crystal; symmetry; case; method; remark; result
BaTi0.75Hf0.25O3/LaScO3 heterostructure on KNbO3(001); -; -; an ML model of a dielectric-dependent hybrid+SOC; this method failed a lab check; valence-band edge of the first layer above that of the second layer -0.02 eV
MgWF6; R-3; -; ML-r2SCAN+U+rVV10; -; me* 30 m_e
CdHfB; R-3m; -; ML-DFT (PBEsol); -; electrical resistivity at 300 K 14.1 μΩ·cm
Al2Cr3TaSi2; Pm-3m; -; ML-DFT (r2SCAN); -; formation energy -0.11 eV atom⁻¹
Rh; Fm-3m; dilute limit of Si doping; ML-DFT (r2SCAN); -; ΔH_sol (elemental solute reference) -1.57 eV
WTaO5; P-1; -; ML-r2SCAN+U, with HSE06's ε∞; -; static dielectric constant 35.9
Os3Ti electrode on amorphous ZrO2, with 7 interfacial O atoms per nm²; -; -; ML-DFT (r2SCAN); "a learned potential made the glass; this method failed a lab check"; gate electrode EWF 4.62 eV
AlInSb2; P-4m2; chromium atom occupying an indium lattice site (Cr_In); ML-hybrid DFT (HSE06); further charges may be stable; acceptor ionization energy (0/1-) 0.38 eV
Hf2Si on N-terminated diamond (110); -; -; ML-DFT (r2SCAN); -; interfacial energy 4.64 J m⁻²
TiSc2SbTe6; Fmm2; -; ML-hybrid DFT (HSE06); -; estimated band-gap energy 0.44 eV
Pt3Se4 (01-18); R-3m; -; an ML model of the study of adsorption in HSE06+D4 (starting from r2SCAN's structures); -; E_ads(O) from HSE06+D4 1.71 eV
amorphous hafnium silicon zirconium oxynitride (Hf0.67Si0.21Zr0.12O1.405N0.396); -; -; ML-r2SCAN+rVV10; a learned potential made the glass; energy of formation from the elements -3.08 eV atom⁻¹
a-Si0.47P0.27La0.18Ca0.08O1.96; -; -; ML-r2SCAN with HSE06's shift; "a learned potential made the glass; this method failed a lab check"; estimated optical band gap (Tauc) 6.78 eV
Sr2YLi5S6; C2/m; Mn on Y's site; ML-hybrid DFT (HSE06); further charges may be stable; acceptor ionization energy (0/1-) 1.04 eV
In4SnLa5; P4/mmm; -; ML-DFT (r2SCAN); -; Drude plasma frequency 2.98 eV
Ta2Ti2C3O (10-17); R-3m; -; ML-DFT (r2SCAN); -; surface formation energy 1.85 J m⁻²
Sn2Mn18Li5Ge9O46; P-1; -; ML-r2SCAN+U; -; formation energy -2.03 eV atom⁻¹
PdBi2 on ZnO (0001); -; -; ML-DFT (r2SCAN); -; interfacial energy 1.10 J m⁻²
InZnPSe; R3m; -; ML-r2SCAN+rVV10; -; isotope-pure κph at T = 300 K, averaged over directions (BTE, r2SCAN) 14.9 W m-1 K-1
largely disordered Ru3Re electrode on amorphous Al2O3, with 7 interfacial O atoms per nm²; -; -; ML-DFT (r2SCAN); a learned potential made the glass; work of separation W_sep without relaxation 1.52 J m⁻²
Fm-3m ScS(100) on P21/c As2Se3(010); -; -; ML-r2SCAN+rVV10 with HSE06 band edges; this method failed a lab check; ΦBn 0.82 eV
Ba3P2Ag4 (010); C2/m; -; ML-DFT (r2SCAN); -; E_vac − EF 2.95 eV
AgCuCr2O4; P-1; -; ML-r2SCAN+U and HSE06; -; static dielectric constant 9.1
La7Al3Si9Ge4Rh18; P-4m2; -; ML-DFT (r2SCAN); -; shear elastic modulus 64 GPa